Estimates, from a fitted model

# ML-estimated Debye temperature Θ_D [K]; ML-estimated formation energy [eV/atom]; ML-estimated incompressibility [GPa]; ML-estimated modulus of rigidity [gigapascals]
Mg3In2Ag3As5 | 226 -0.34 60 25
Sr3Ta2ZnO9 | 364 -3.14 150 64
LiSnPt2 | 223 -0.67 160 41
InBe13 | 889 0.02 113 110
Yb0.5Ca0.5Pd2 | 239 -0.78 120 42
Cs1.6K0.4NbO2F3 | 205 -3.02 28.7 14
CdSiNi3 | 337 -0.36 158 65
CdBr | 138 -0.80 21.2 9
SCr2Si2 | 605 -0.44 137 100
skutterudite CaFe4P12 | 682 -0.53 148 110
Sr2ZrTiGe2O10 | 440 -2.94 105 49
LiEr3TiS7 | 298 -2.01 69 35
BiRh2 | 216 -0.11 165 46
Ir6W6C | 354 -0.23 386 170
LuSnRh4 | 276 -0.59 185 65
Sr1.97Li0.03Ge0.44Sn0.56 | 209 -0.64 29.3 17
La3Pd4Sn4 (#71) | 227 -0.93 86 31
Cr4Ru2O9 | 542 -1.89 191 80
Dy4InRh | 204 -0.60 67 29
HoAu3Al6.75In0.25 | 324 -0.49 109 53
RuSbZr | 277 -0.72 148 60
BaGe3Ir | 270 -0.57 88 44
Mn2.15Cd5Si0.04C1.96 | 260 0.15 82 42
Sr2Ti2B2OF2 | 425 -2.42 96 62
Mo5Ge0.51P2.49 | 433 -0.46 244 110
CCu2Ni2Y | 340 -0.25 141 56
V5Sn2Al | 384 -0.23 136 66
Rh3Ni4P13 (#223) | 535 -0.54 178 100
Al3Pb10Br3O13 (#9) | 188 -1.74 31.8 18
TaSe1.77Te0.23 | 188 -0.85 49.6 28
KGdBaSe3 (Cmcm) | 198 -2.07 34.1 20
CaMnPb | 214 -0.38 42.8 26